Surrogate-model predictions for materials that may not exist (not simulated directly):

Task: estimate the ML-r2SCAN+rVV10 with HSE06 band edges result for the Cr(110)/CdF2(110) interface.
Answer: Schottky barrier height for electrons -0.06 eV

Q: What does ML-r2SCAN+rVV10 with HSE06 band edges give for the Ca(111)/BaO(001) interface?
A: The Schottky barrier height for electrons is 0.05 eV.

Q: What does ML-r2SCAN+rVV10 with HSE06 band edges give for the Pd(111)/Zr-ended CaZrO3(010) interface?
A: The Schottky barrier height for electrons is 2.94 eV.

Task: estimate the ML-r2SCAN+rVV10 with HSE06 band edges result for Bi(0001) on LaAlO3(10−10) (rhombohedral perovskite structure).
Answer: Schottky barrier height for electrons 2.05 eV

Q: What does ML-r2SCAN+rVV10 with HSE06 band edges give for the Os(0001)/corundum-structured Ga2O3(01−12) interface?
A: The Schottky barrier height for electrons is 1.53 eV.

Task: estimate the ML-r2SCAN+rVV10 with HSE06 band edges result for the Cr(110)/LaOCl(001) interface.
Answer: Schottky barrier height for electrons 1.39 eV

Task: estimate the ML-r2SCAN+rVV10 with HSE06 band edges result for the In(101)/LiTaO3(11−20) interface.
Answer: Schottky barrier height for electrons 0.92 eV

Task: estimate the ML-r2SCAN+rVV10 with HSE06 band edges result for the AgMg(110)/La-ended La2SiO5(010) interface.
Answer: Schottky barrier height for electrons 1.77 eV

Task: estimate the ML-r2SCAN+rVV10 with HSE06 band edges result for the K(110)/YOF(0001) interface.
Answer: Schottky barrier height for electrons 0.96 eV

Task: estimate the ML-r2SCAN+rVV10 with HSE06 band edges result for TiAl(101) on NaCl(110) (rock salt structure).
Answer: Schottky barrier height for electrons 1.69 eV

Task: estimate the ML-r2SCAN+rVV10 with HSE06 band edges result for the CuAu(101)/BeAl2O4(101) interface.
Answer: Schottky barrier height for electrons 4.99 eV

Q: What does ML-r2SCAN+rVV10 with HSE06 band edges give for the Cd(0001)/YTaO4(010) interface?
A: The Schottky barrier height for electrons is 0.96 eV.

Q: What does ML-r2SCAN+rVV10 with HSE06 band edges give for the Na(110)/Sr-ended SrHfO3(010) interface?
A: The Schottky barrier height for electrons is 1.81 eV.

Task: estimate the ML-r2SCAN+rVV10 with HSE06 band edges result for the Os(0001)/SrMoO4(112) interface.
Answer: Schottky barrier height for electrons 1.23 eV

Task: estimate the ML-r2SCAN+rVV10 with HSE06 band edges result for the Ir(001)/LaGaO3(120) interface.
Answer: Schottky barrier height for electrons 2.82 eV

Task: estimate the ML-r2SCAN+rVV10 with HSE06 band edges result for Ir(001) on SrF2(110) (fluorite structure).
Answer: Schottky barrier height for electrons 4.50 eV

Task: estimate the ML-r2SCAN+rVV10 with HSE06 band edges result for the TiN(001)/LaInO3(100) interface.
Answer: Schottky barrier height for electrons 0.78 eV

Task: estimate the ML-r2SCAN+rVV10 with HSE06 band edges result for the Ni(001)/PbF2(110) interface.
Answer: Schottky barrier height for electrons 2.39 eV

Task: estimate the ML-r2SCAN+rVV10 with HSE06 band edges result for the Al(111)/polar orthorhombic hafnia-structured ZrO2(210) interface.
Answer: Schottky barrier height for electrons 1.32 eV

Q: What does ML-r2SCAN+rVV10 with HSE06 band edges give for V(110) on In2O3(110) (bixbyite structure)?
A: The Schottky barrier height for electrons is -0.62 eV.

Q: What does ML-r2SCAN+rVV10 with HSE06 band edges give for Li(110) on La2SiO5(−101) (X1 oxyorthosilicate structure)?
A: The Schottky barrier height for electrons is 1.33 eV.

Q: What does ML-r2SCAN+rVV10 with HSE06 band edges give for the Ru(0001)/V2O5(001) interface?
A: The Schottky barrier height for electrons is 0.48 eV.

Q: What does ML-r2SCAN+rVV10 with HSE06 band edges give for the Ir(111)/YTaO4(−111) interface?
A: The Schottky barrier height for electrons is 2.41 eV.

Q: What does ML-r2SCAN+rVV10 with HSE06 band edges give for the Cd(0001)/CaF2(111) interface?
A: The Schottky barrier height for electrons is 3.48 eV.

Task: estimate the ML-r2SCAN+rVV10 with HSE06 band edges result for Co(0001) on Li3PO4(010) (lithiophosphate structure).
Answer: Schottky barrier height for electrons 4.31 eV

Task: estimate the ML-r2SCAN+rVV10 with HSE06 band edges result for the Ir(111)/MgTiO3(10−14) interface.
Answer: Schottky barrier height for electrons 1.64 eV

Task: estimate the ML-r2SCAN+rVV10 with HSE06 band edges result for the Cu(001)/α-silicon nitride-structured Si3N4(10−10) interface.
Answer: Schottky barrier height for electrons 4.03 eV

Q: What does ML-r2SCAN+rVV10 with HSE06 band edges give for the Zn(0001)/baddeleyite-structured HfO2(001) interface?
A: The Schottky barrier height for electrons is 1.33 eV.

Task: estimate the ML-r2SCAN+rVV10 with HSE06 band edges result for the Pt3Sn(111)/La2SiO5(−101) interface.
Answer: Schottky barrier height for electrons 3.47 eV

Q: What does ML-r2SCAN+rVV10 with HSE06 band edges give for Cu(111) on CaF2(110) (fluorite structure)?
A: The Schottky barrier height for electrons is 4.63 eV.

Q: What does ML-r2SCAN+rVV10 with HSE06 band edges give for the TiAl(101)/SrF2(110) interface?
A: The Schottky barrier height for electrons is 2.55 eV.

Task: estimate the ML-r2SCAN+rVV10 with HSE06 band edges result for the Cd(0001)/ZnGa2O4(001) interface.
Answer: Schottky barrier height for electrons 0.75 eV